A machine-learned model estimated all of the following values to approximate the stated functional; they are not calculations or measurements. Some random noise has been added.

The ML-r²SCAN number for the bulk-to-interface transfer energy (dopant energy at the best interface site minus that in the semiconductor) of one W atom in an interstitial position located at the SiGe(001)/Ti₀.₈Si₀.₂O₂ boundary (remark: an idealized interface; a learned potential made the glass) is about -0.95 eV.
The segregation energy obtained with ML-r²SCAN for a single Ta interstitial at the boundary between Si(001) and a film of NbNi₃ (relaxed from COD 1522733) (remark: an idealized interface) is -2.6 eV.
For the segregation energy (dopant energy at the best interface site minus that inside the semiconductor) of As substituting for Si in the interfacial region of Cr₃Si (A15)/Si(001) (remark: an idealized interface), ML-r²SCAN yields -0.7 eV.
For the best-site segregation energy (interface minus semiconductor interior) of Al occupying one Ge site placed at the Mg-on-Ge(001) interface (remark: an idealized interface), ML-r²SCAN yields -0.24 eV.
